Surrogate-model predictions

monoclinic ScNbO4(110) on top of rhombohedral Ba3W2O9(01-12) by estimated r²SCAN+rVV10 → interface separation energy 0.84 J m-2
hexagonal WC(10-11) on top of cubic DyH2(110) by estimated r²SCAN+rVV10 → interface separation energy 2.65 J m-2
cubic LaTe(100) on top of tetragonal BaNb7O9(001) by estimated r²SCAN+rVV10 → interface separation energy 1.2 J m-2
orthorhombic La3TaO7(100) on top of cubic LiCl(100) by estimated r²SCAN+rVV10 → interface separation energy 0.4 J m-2